Approximate values: calculated results with some random noise added.

For reference, the approximate hybrid DFT (HSE06) metastable E_c − ε(0/-) for Al on Hf's site next to interstitial H in HfZrO4 (Pc, an ordered alloy) is about 0.01 eV.
What does approximate hybrid DFT (HSE06) give for the metastable E_c − ε(2+/+) of the Te–H complex (Te_As–H_i) in zinc-blende aluminum arsenide (remark: Te_As–H_i(+2) is lower with its parts further apart)? 0.62 eV.
The approximate hybrid DFT (HSE06) value of the metastable donor ionization energy (+/0) for the O–O complex (O_i–O_i) in monoclinic gallium(III) oxide is about 3.27 eV.
According to approximate hybrid DFT (HSE06), the metastable E_c − ε(0/-) for the B–Ge complex (B_Al–Ge_Al) in wurtzite aluminum nitride equals 1.24 eV.
Within approximate hybrid DFT (HSE06), the metastable E_c − ε(0/-) for P on Si's site next to Y on Zr's site in ZrSiO4 (I41/amd) comes to 0.1 eV.
The approximate hybrid DFT (HSE06) number for the metastable E_c − ε(3+/2+) of the C–vacancy complex (C_Al–V_O) in sapphire (aluminum oxide) (remark: C_Al–v_O(+3) may not be converged; C_Al–v_O can rearrange into a lower defect) is 4.33 eV.
According to approximate hybrid DFT (HSE06), the metastable E_c − ε(2+/+) for the Fe–S complex (Fe_Ga–S_O) in β-gallium(III) oxide equals 2.42 eV.
The approximate hybrid DFT (HSE06) metastable E_c − ε(3+/2+) for the Mg–Si complex (Mg_Si–Si_C) in 4H-silicon carbide is 2.2 eV.
The approximate hybrid DFT (HSE06) metastable E_c − ε(3+/2+) for Sn on Ga's site next to a vacancy of O in β-Ga2O3 (C2/m) (remark: Sn_Ga–v_O(+3) has rearranged away from the named sites) is about 1.31 eV.
Entry for the C–C complex (C_B–C_B) in c-boron nitride (remark: some electrons of C_B–C_B(-4) may be the host's own; C_B–C_B(-4) may not be converged): approximate hybrid DFT (HSE06) metastable E_c − ε(3-/4-) = about 0.60 eV.
Within the approximate hybrid DFT (HSE06) approximation, the metastable E_c − ε(0/-) for the O–O complex (O_N–O_N) in w-aluminum nitride takes the value 0.06 eV.
As for F substituting for N in hexagonal gallium(III) nitride, the metastable E_c − ε(2+/+) with approximate hybrid DFT (HSE06) comes out at 0.57 eV.
At the approximate hybrid DFT (HSE06) level, the metastable donor ionization energy (+/0) for O on C's site next to interstitial H in 4H-SiC (P63mc) is -0.1 eV.
What does approximate hybrid DFT (HSE06) give for the metastable donor ionization energy (+/0) of N on O's site next to a vacancy of Zn in wurtzite ZnO (P63mc) (remark: N_O–v_Zn can rearrange into a lower defect)? about 0.5 eV.
